Machine-learning estimates for possibly hypothetical materials (not first-principles results).

At the ML-r²SCAN+rVV10 level, amorphous Si41N38Al21 oxynitride with 23% N (remark: a learned potential made the glass) shows an E of 121 GPa.
At the ML-HSE06 + spin-orbit coupling level, In0.25Ga0.75As/In0.0625Al0.9375As0.6875P0.3125 on GaAs(001) (remark: this method failed a lab check) shows a conduction band offset ΔE_c (positive if lower in In0.25Ga0.75As) of 0.27 eV.
At the ML-DFT-r2SCAN level, YTe on top of AlP (001) shows a specific interface energy γ_i of 0.18 J m-2.
According to ML-r²SCAN+rVV10 with HSE06 band edges, antisite P on the Bi sublattice in Sr2ZnBiP in P21/m (in the growth regime where the defect forms most readily) (remark: further charges may be stable) has a formation energy (E_F = E_g/2) of 0.39 eV.
At the ML-r²SCAN+rVV10 level, ZnAs4S8 in C2/c shows a m_h* of 1.19 m_0.
At the ML-r²SCAN+rVV10 with HSE06 band edges level, In on Cd's site in CdGeAs2 in I-42d (remark: further charges may be stable) shows a (+/0) CTL above the VBM of 0.51 eV.
According to ML-DFT-r2SCAN, the (100) surface of HfN4 in C2/m has an electron work function of 4.59 eV.
According to ML-r²SCAN+rVV10, Tl3Ga5O12 in Cm has a B_0 of 147 GPa.
At the ML-r²SCAN+rVV10 level, monolayer HfS2/RhTe2 shows an ideal work of separation (unrelaxed) of 0.26 J m-2.
At the ML-r²SCAN+U level, Hf3Zn2Ni6GeO16 in R-3 shows an average linear thermal expansivity at T = 300 K of 6.8 ×10⁻⁶ K⁻¹.
According to ML-r²SCAN with HSE06 band edges, a vacant O site in CdMg2(AsO4)2 in P21/c (in the growth regime where the defect forms most readily) (remark: further charges may be stable) has a formation energy (E_F = E_g/2) of 0.92 eV.
According to ML-DFT-r2SCAN, HfSb in P63/mmc has a modulus of rigidity of 51 GPa.
At the ML-r²SCAN+rVV10 level, AlSn2Bi in I212121 shows an ω_p of 2.42 eV.
At the ML-HSEsol level, Sb3FeO6 in R3 shows a heat of formation of -1.34 eV/atom.
At the ML-DFT-r2SCAN level, Ti6CoS2 in P-62m shows a modulus of rigidity of 89 GPa.
According to ML-DFT-HSE06, TlHF2 in I4/mcm has a heat of formation of -1.70 eV/atom.
According to ML-DFT-r2SCAN, a neutral vacant Rh site in SmGa6Pt5Rh2 in P4/mbm (Rh-rich growth conditions) has an E_form of 1.25 eV.
According to ML-DFT-PBEsol, Al5N4 in I-4m2 has a B_0 of 175 GPa.
According to ML-DFT-r2SCAN, Li3Ni2RuO6 in Fddd (remark: without LO-TO splitting) has a highest-frequency Γ mode without LO–TO splitting of 653 cm^-1.
According to ML-r²SCAN+rVV10 with HSE06 band edges, the tetragonal InGaAs2 (100) [zincblende (110)]/cubic PbS (111) interface has a valence band offset ΔE_v (positive if lower in PbS) of -0.22 eV.
According to ML-DFT-r2SCAN, glassy Ga–Ge–Te–Se (19 at.% Ga, 23 at.% Ge, 51 at.% Te and 7 at.% Se) (remark: a learned potential made the glass) has a DC dielectric constant of 20.4.
At the ML-r²SCAN+U level, a neutral vacant Fe site in MgFeF5 in P21/c (Fe-rich growth conditions) shows an E_form of 12.20 eV.
At the ML-DD-RSH-CAM level, N on O's site in BiSc(BO3)2 in R-3 (remark: further charges may be stable) shows a (0/-) CTL above the VBM of 2.36 eV.
At the ML-DFT-HSE06 level, the (111) surface of K2Mn3F8 in C2/m (from the bulk band edges) shows a valence band maximum below the vacuum level of 5.77 eV.